Estimates for ideal, clean interfaces

P6_3/mmc Lu (0001) grown on P-62m TaN (11-20) by surrogate r2SCAN+rVV10 → ideal work of separation (W_sep) 4.1 J/m²
Im-3m V (110) grown on Pnma Ca2Sn (001) by surrogate r2SCAN+rVV10 (remark: this method failed a lab check: work of separation) → ideal work of separation (W_sep) 2.1 J/m²
CuPd (110) on a Sc-terminated ScB2 (11−21) substrate by surrogate r2SCAN+rVV10 (remark: this method has passed no lab check, and failed one on pairs that react) → separation work 2.9 J/m²
I4/mcm CuAl2 (110) grown on R-3c Fe2O3 (0001) by surrogate r2SCAN+rVV10 (remark: this method failed a lab check: work of separation) → ideal work of separation (W_sep) 3 J/m²
Fm-3m Ir (100) grown on Pm-3m CsBr (100) by surrogate r2SCAN+rVV10 (remark: this method failed a lab check: work of separation) → ideal work of separation (W_sep) 0.7 J/m²
Pb(111) on TiSi2(111) (C54 structure) by surrogate r2SCAN+rVV10 (remark: this method has passed no lab check, and failed one on pairs that react) → separation work 1 J/m²
Im-3m Nb (100) grown on P6_3/m Nb3Se4 (10-10) by surrogate r2SCAN+rVV10 → ideal work of separation (W_sep) 2.4 J/m²
P6_3/mmc Ta3AlC2 (0001) grown on F-43m InP (111)B by surrogate r2SCAN+rVV10 (remark: this method failed a lab check: work of separation) → ideal work of separation (W_sep) 3.5 J/m²
Cmcm ZrGe2 (001) grown on F-43m GaP (110) by surrogate r2SCAN+rVV10 (remark: this method failed a lab check: work of separation) → ideal work of separation (W_sep) 1.1 J/m²
Pnma SrNbO3 (010) grown on F-43m VFeSb (100) by surrogate r2SCAN+rVV10 (remark: this method failed a lab check: work of separation) → ideal work of separation (W_sep) 2.3 J/m²
Pm-3n V3Sb (110) grown on Im-3m Na (110) by surrogate r2SCAN+rVV10 → ideal work of separation (W_sep) 1.3 J/m²
AgMg (110) on a BeAl2O4 (100) substrate by surrogate r2SCAN+rVV10 (remark: this method failed a lab check: a work of adhesion's change between two substrates) → separation work 2 J/m²
Cmcm CaAg (001) grown on P2_1/c Co2Al9 (101) by surrogate r2SCAN+rVV10 → ideal work of separation (W_sep) 2 J/m²
Fm-3m HoTe (100) grown on Fm-3m Ir (111) by surrogate r2SCAN+rVV10 → ideal work of separation (W_sep) 2.8 J/m²
Hf(0001) on Li3PO4(110) (lithiophosphate structure) by surrogate r2SCAN+rVV10 (remark: this method failed a lab check: a work of adhesion's change between two substrates) → separation work 0.9 J/m²
Pnma Ir3Si4 (100) grown on Fm-3m Fe3Si (100) by surrogate r2SCAN+rVV10 → ideal work of separation (W_sep) 4.4 J/m²
Cmcm LaRh (001) grown on R-3m LiPb (11-20) by surrogate r2SCAN+rVV10 → ideal work of separation (W_sep) 1.4 J/m²
Pnma Ir3Si4(100) on Pm-3m LaMg(100) by surrogate r2SCAN+rVV10 → ideal work of separation (W_sep) 2.9 J/m²
Im-3m Nb(110) on R-3 NaBiO3(0001) by surrogate r2SCAN+rVV10 (remark: this method failed a lab check: work of separation) → ideal work of separation (W_sep) 6.8 J/m²
Fm-3m RbCl (100) grown on P4/nmm LaOF (001) by surrogate r2SCAN+rVV10 → ideal work of separation (W_sep) 0.4 J/m²
I4/mmm TiH2 (112) grown on F-43m CdSe (110) by surrogate r2SCAN+rVV10 (remark: this method failed a lab check: work of separation) → ideal work of separation (W_sep) 1.2 J/m²
Fd-3m YNi2 (100) grown on Pm-3m AuZn (100) by surrogate r2SCAN+rVV10 → ideal work of separation (W_sep) 3.2 J/m²
I-42d ZnGeP2 (101) grown on P4mm BaTiO3 (110) by surrogate r2SCAN+rVV10 → ideal work of separation (W_sep) 0.8 J/m²
TiN(001) on TaB(111) (CrB structure) by surrogate r2SCAN+rVV10 (remark: this method has passed no lab check, and failed one on pairs that react) → separation work 2.4 J/m²
Fm-3m Cs2SnCl6(110) on F-43m LuNiSb(110) by surrogate r2SCAN+rVV10 → ideal work of separation (W_sep) 1.5 J/m²
Im-3m W(110) on R-3m TlSbTe2(10-14) by surrogate r2SCAN+rVV10 (remark: this method failed a lab check: work of separation) → ideal work of separation (W_sep) 2.4 J/m²
V (110) on a RuB2 (210) substrate by surrogate r2SCAN+rVV10 (remark: this method has passed no lab check, and failed one on pairs that react) → separation work 5.3 J/m²
P6/mmm ScB2(10-11) on Pmn21 Cu2CdSiS4(010) by surrogate r2SCAN+rVV10 (remark: this method failed a lab check: work of separation) → ideal work of separation (W_sep) 1.4 J/m²
Ta(110) on PbF2(110) (fluorite structure) by surrogate r2SCAN+rVV10 (remark: this method failed a lab check: a work of adhesion's change between two substrates) → separation work 1.6 J/m²
Fm-3m CeO2 (111) grown on Pnma Sr3SiO (100) by surrogate r2SCAN+rVV10 → ideal work of separation (W_sep) 1.3 J/m²
P-3m1 MgI2(01-11) on I-42m Cu2CdGeSe4(001) by surrogate r2SCAN+rVV10 → ideal work of separation (W_sep) 0.3 J/m²
Pm-3m TiRu (111) grown on Fm-3m LaMg3 (110) by surrogate r2SCAN+rVV10 → ideal work of separation (W_sep) 3.3 J/m²